Q: What does an ML model of a dielectric-dependent hybrid+SOC give for the K₀.₅Ag₀.₅NbO₃/SrZrO₃ heterojunction grown on LSAT(001) (remark: this method failed a lab check)?
A: The conduction band offset (SrZrO₃ relative to K₀.₅Ag₀.₅NbO₃) is 2.48 eV.

Task: estimate the ML-r2SCAN+rVV10 result for the Pt(110) (Fm3̄m)/Ca₂Nb₂O₇(110) (Fd3̄m) interface (remark: this method failed a lab check).
Answer: W_sep 1.13 J m-2